| Crystal | Functional | Remark | Schottky barrier to the conduction band [eV] |
|---|---|---|---|
| R-3m PtCoO2(0001) on P3121 AlAsO4(0001) | ML-r2SCAN+rVV10 with HSE06 band edges | this method failed a lab check | 1.4 |
| Fm-3m Co2MnSn(110) on C2/m HgCdO2(100) | ML-r2SCAN+rVV10 with HSE06 band edges | this method failed a lab check | 0.1 |
| P63/mcm Zr5Ge3(10-10) on P-43m Cu3VS4(110) | ML-r2SCAN+rVV10 with HSE06 band edges | this method failed a lab check | 0.6 |
| Fm-3m Cu(111) on Pm-3m ScF3(110) | ML-r2SCAN+rVV10 with HSE06 band edges | this method failed a lab check | 2.2 |
| Ti₃Al(0001) on CdBr₂(0001) [4H polytype] | ML-r2SCAN+rVV10 with HSE06 band edges | this method failed a lab check | 0.3 |
| C2/m CuAl(10-1) on P4/ncc Sr3SiO5(110) | ML-r2SCAN+rVV10 with HSE06 band edges | this method failed a lab check | 2.4 |
| Pnma ZrPtGe(001) on Ia-3 La2O3(110) | ML-r2SCAN+rVV10 with HSE06 band edges | this method failed a lab check | 1.4 |
| NbP(103) on AlInN₂(010) [wurtzite (10-10)] | ML-r2SCAN+rVV10 with HSE06 band edges | this method failed a lab check | 0.4 |
| P63/mmc V2AlC(0001) on C2/m AlTe(20-1) | ML-r2SCAN+rVV10 with HSE06 band edges | this method failed a lab check | 1.2 |
| W₅Si₃(110) on Cu₂ZnSnS₄(100) | ML-r2SCAN+rVV10 with HSE06 band edges | this method failed a lab check | 0.5 |
| TaB₂(0001) on SrNb₂O₆(101) | ML-r2SCAN+rVV10 with HSE06 band edges | this method failed a lab check | 0.4 |
| MoP(101̄0) on OsAl₂(001) | ML-r2SCAN+rVV10 with HSE06 band edges | this method failed a lab check | 0.4 |